ML-r²SCAN gives PbZrO<sub>4</sub> [Cmmm, No. 65] (at T = 300 K) a lattice contribution to thermal conductivity in the isotopically pure limit of 19.0 W m⁻¹ K⁻¹.
ML-r²SCAN+rVV10 with HSE06 band edges predicts that the orthorhombic AlInN<sub>2</sub> (010) [wurtzite (10-10)]/orthorhombic aluminum tetraoxycarbide (110) heterointerface has a valence band offset (film relative to the substrate) of 0.45 eV.
ML-r²SCAN gives a solid solution of oxygen in silver at a temperature of 550 K a Gibbs free energy of grain boundary segregation of -0.37 eV.
ML-HSE06 gives CaAl4Te7 [Pmn21] a predicted band-gap energy of 2.64 eV.
ML-r²SCAN+rVV10 with HSE06 band edges gives Fd-3m NdPt2(100) on Cc Ga2Se3(010) (remark: this method failed a lab check; 4f levels left out) an n-type barrier height of 0.78 eV.
ML-HSE06 + SOC gives an In<sub>0.125</sub>Al<sub>0.5625</sub>Ga<sub>0.3125</sub>N/In<sub>0.25</sub>Al<sub>0.75</sub>N heterostructure on a (0001) Mg<sub>0.0625</sub>Zn<sub>0.9375</sub>O substrate (remark: this method failed a lab check) a valence band offset (first layer relative to the second layer) of -0.03 eV.
ML-r²SCAN, quasi-harmonic to first order predicts that Ni6Sn2B [Fm-3m] has an α<sub>V</sub>/3 at 300 K (r2SCAN) of 14.0 ppm/°C.
ML-r²SCAN with HSE06's shift gives hafnium-tellurium-selenium glass (44 at.% Hf, 26 at.% Te and 30 at.% Se) (remark: a learned potential made the glass; this method failed a lab check) a predicted Tauc bandgap E<sub>g</sub> of 2.09 eV.
ML-r²SCAN+rVV10 gives L12 HfIr<sub>3</sub> (100)/tetragonal Cs<sub>2</sub>HgO<sub>2</sub> (001) (remark: this method failed a lab check) a W<sub>sep</sub> of 0.57 J/m².
ML-HSE06 predicts that Fe<sub>3</sub>Co<sub>3</sub>Bi<sub>2</sub>O<sub>12</sub> [P-1, No. 2] has a predicted band-gap energy of 2.52 eV.
ML-r²SCAN with HSE06 band edges predicts that Cl at the S position (ClS) in CaSc<sub>2</sub>S<sub>4</sub> [Pnma, No. 62] (in the growth regime where the defect forms most readily) (remark: further charges may be stable) has a ΔH<sub>f</sub> (E<sub>F</sub> = E<sub>VBM</sub> + E<sub>g</sub>/2) of -0.29 eV.
ML-r²SCAN gives Be<sub>9</sub>O<sub>6</sub>N<sub>2</sub> [P6<sub>3</sub>/mmc, No. 194] a hole effective mass of 1.59 m_e.
ML-r²SCAN with HSE06 band edges gives N at the S position (NS) in ordered ZnSe<sub>0.5</sub>S<sub>0.5</sub> [P-4m2, No. 115] (in the growth regime where the defect forms most readily) (remark: further charges may be stable) a ΔH<sub>f</sub> (E<sub>F</sub> = E<sub>VBM</sub> + E<sub>g</sub>/2) of 1.60 eV.
ML-r²SCAN+rVV10 predicts that the C<sub>15</sub>H<sub>18</sub>O<sub>3</sub>S (001) surface [P2<sub>1</sub>, No. 4] (from the bulk band edges) has a VBM depth below vacuum of 5.40 eV.
ML-r²SCAN gives Pd<sub>2</sub>InY [P4/mmm, No. 123] a predicted band-gap energy of 0.00 eV.
ML-r²SCAN gives Zn<sub>2</sub>AsN<sub>3</sub> [C2, No. 5] (at T = 300 K) a lattice contribution to thermal conductivity in the isotopically pure limit of 31.0 W m⁻¹ K⁻¹.